| compound | functional | remark | formation energy [eV/atom] |
|---|---|---|---|
| amorphous SiMgCaO$_{x}$N$_{y}$ (Si:Mg:Ca = 69:20:11, O:N = 84:16) | ML-r2SCAN+rVV10 | a learned potential made the glass | -2.69 |
| amorphous Al53B30Ti17 oxide | ML-r2SCAN+rVV10 | a learned potential made the glass | -3.02 |